At the ML-r2SCAN+rVV10 level, amorphous Si89B7Mg4 oxynitride with 39% N (remark: a learned potential made the glass) shows a density of 2.58 g/cm³.

At the ML-r2SCAN+rVV10 with HSE06 band edges level, fcc Au(100)/rhombohedral LaCuO2(01-12) (remark: this method failed a lab check) shows an electron barrier of 2.15 eV.

At the ML-HSE06 level, the (111) surface of Sm(OH)2Cl in Pnma (from the bulk band edges) (remark: 4f levels left out) shows an ionization potential of 7.62 eV.

At the ML-r²SCAN level, 4H-SiC(000-1) covered by TaMoN shows an interface energy of 0.31 J/m².

At the ML-r²SCAN level, Mg4O6Si in C222 shows an estimated band gap of 4.95 eV.

At the ML-r2SCAN, quasi-harmonic to first order level, Cu15Pd5Pt24Zn8 in P-1 shows a mean linear thermal expansion at 300 K by r2SCAN of 11.2 10⁻⁶/K.

At the ML-r²SCAN level, Mg in W at 600 K shows a free energy of segregation to grain boundaries of -0.77 eV.

At the ML-r2SCAN+rVV10 level, a film of tetragonal MoSi2(001) on hexagonal YGa2(0001) (remark: this method failed a lab check) shows a work of separation of 3.27 J/m².

According to ML-r²SCAN, amorphous Cr39Te38Si23 oxide (remark: a learned potential made the glass) has a static dielectric constant of 12.5.

At the ML model of the study of adsorption in HSE06 (starting from r2SCAN's structures) level, N7Sc2Zr6(111) in Fm-3m shows an adsorption energy of H by HSE06 of -1.47 eV.

At the ML model of the study of adsorption in HSE06 (starting from r2SCAN's structures) level, GaK2O5Rb(310) in Cmc2_1 shows an adsorption energy of H by HSE06 of -0.98 eV.

At the ML-HSE06 level, CaN2SnZn in Pbcn shows an estimated band gap of 1.85 eV.

At the ML-r²SCAN level, Ti3NbN4 in R3m shows a shear modulus of 187 GPa.

At the ML-r2SCAN and HSE06 level, O6VZn3 in P1 shows an electronic permittivity of 3.99.

According to ML-r2SCAN+rVV10, a film of orthorhombic ZrGe2(021) on tetragonal CuGaSe2(110) (remark: this method failed a lab check) has a work of separation of 0.84 J/m².

According to ML-r²SCAN, Zr9Sc2As4N10 in Fd-3m has a static dielectric constant of 51.0.

According to ML-r2SCAN with HSE06 band edges, 3C-SiC(001) covered by Ag3In (remark: this method failed a lab check) has an electron barrier of 0.50 eV.

At the ML-r2SCAN+U+rVV10 level, C2MnO6 in Pbca shows a formation energy of -1.45 eV/atom.

According to ML-r²SCAN, Ag2BiPb in Pmmn has a bulk modulus of 62 GPa.

According to ML-r²SCAN, In9Ni2 in P6/mmm has a shear modulus of 18.4 GPa.

At the ML-r2SCAN+rVV10 with HSE06 band edges level, tetragonal FePd(100)/cubic SrTiO3(100) (remark: this method failed a lab check) shows an electron barrier of 0.30 eV.

According to ML-HSE06, O12S3Tb2 in Pbcn (remark: without LO-TO splitting) has a highest zone-center phonon of 1312 cm-1.

According to ML-r2SCAN and r2SCAN+rVV10, NaS2Sb in P3_121 has an electronic permittivity of 6.96.

At the ML-r2SCAN+rVV10 level, CdSnAs2 in R-3m shows a shear modulus of 32.7 GPa.

At the ML-r2SCAN+rVV10 level, Nb3Sb4Te3 in Im-3m shows an estimated band gap of 0.00 eV.

According to an ML model of a dielectric-dependent hybrid with spin–orbit coupling, a β-Al0.25In0.5Ga1.25O3/β-AlIn0.5Ga0.5O3 heterostructure, (010) orientation, at the in-plane lattice constant of β-Al0.75Ga1.25O3 (remark: this method failed a lab check) has an electron barrier from the first layer into the second of 0.35 eV.

According to ML-r²SCAN, the (001) surface of YBiSb2O8 in P2/c (from the bulk band edges) has an ionization potential of 5.91 eV.

According to ML-r²SCAN, NNbO5TiZn2(111) in Pbca has a surface energy of 1.11 J/m2.

According to ML-r2SCAN+U, Cs2F6RbV(10-14) in R-3m (from the bulk band edges) has an ionization potential of 4.11 eV.

At the ML-r²SCAN level, La3Ni2Si4Zn2 in Immm shows a plasma frequency of 3.03 eV.

According to ML-HSE06, Bi4Mg2O15PbTi3 in P1 has a formation energy of -2.15 eV/atom.

According to ML-RPBE, Ir2SiY(100) in Pnma has an adsorption energy of C by RPBE of 1.93 eV.